ML-DFT-r2SCAN gives monoclinic Ti3Pd4Sn4 (Pm, #6) (remark: probably metallic, and in good metals electrons carry most of the heat) a minimum lattice thermal conductivity of 0.686 W/(m K).
ML-DFT-r2SCAN predicts that La2Hf2Ga3 (C2/m) (remark: probably metallic, and in good metals electrons carry most of the heat) has a minimum lattice thermal conductivity of 0.548 W/(m K).